Surrogate-model predictions

| compound | theory | remark | work of separation [J/m²] |
|---|---|---|---|
| Ca(001) bonded to Al-terminated aluminium diboride-structured AlB2(0001) | surrogate r2SCAN+rVV10 | this method has passed no lab check, and failed one on pairs that react | 1.4 |
| cubic GeTe(110) on top of cubic LiCl(100) | surrogate r2SCAN+rVV10 | - | 0.3 |